Rough figures, taken from calculations and perturbed at random

When a gallium-for-hafnium substitution complexed with a tungsten-for-hafnium substitution in HZO (HfZrO4) [Pc, monoclinic] (chemically ordered alloy) is calculated with approximate HSE (remark: a level of Ga_Hf–W_Hf may be missing), the (0/-) CTL above the VBM is 3.86 eV.
When an iron-for-gallium substitution complexed with a nitrogen interstitial in gallium(III) nitride (GaN) is calculated with approximate HSE, the (+/0) CTL above the VBM is 1.36 eV.
We ran approximate HSE on a carbon-for-oxygen substitution complexed with a hydrogen interstitial defect in ferroelectric orthorhombic hafnia and found that its (+/-) CTL above the VBM is 2.46 eV.
When a fluorine-for-oxygen substitution in α-aluminum oxide is calculated with approximate HSE, the (+/-) CTL above the VBM is 7.9 eV.
When a titanium-for-zirconium substitution complexed with an oxygen interstitial in monoclinic zirconium dioxide [P2_1/c, monoclinic] is calculated with approximate HSE (remark: the host may rearrange around Ti_Zr–O_i(-3)), the (2-/3-) CTL above the VBM is 3.54 eV.
When a carbon-for-nitrogen substitution complexed with a hydrogen interstitial defect in h-boron nitride is calculated with approximate HSE (remark: C_N–H_i(-2) is lower with its parts further apart), the (0/2-) CTL above the VBM is 4.51 eV.
We ran approximate HSE on a vanadium-for-silicon substitution complexed with a carbon-site vacancy in 4H-silicon carbide and found that its (-/2-) CTL above the VBM is 3.35 eV.